CsBiMnCl6 (P312, #149), (0001)-oriented surface | ML-r2SCAN+U+rVV10 | ionization energy 5.43 eV
YSn3/Ge(111) interface | ML-r2SCAN with HSE06 band edges (remark: this method failed a lab check) | electron barrier 0.39 eV
HfGa3/InP(100) interface | ML-r2SCAN with HSE06 band edges (remark: this method failed a lab check) | electron barrier 0.32 eV
TiTa (Amm2, #38) | ML-DFT-r2SCAN | phonon-limited resistivity at 300 K 75 μΩ cm
Zr2TiC3 (P-3m1, #164), (01-12)-oriented surface | ML-DFT-r2SCAN | work function 4.18 eV
Cs3MnF7 (P4/mbm) | ML-r2SCAN+U and HSE06 | static dielectric constant 7.8
melt-quenched amorphous S83Sb10W7 | ML-r2SCAN with HSE06's shift (remark: a learned potential made the glass; this method failed a lab check) | predicted Tauc gap 1.79 eV
melt-quenched amorphous Si56N39O5 (density 2.615 g/cm³) | ML-r2SCAN+rVV10 (remark: a learned potential made the glass) | Young's modulus 172 GPa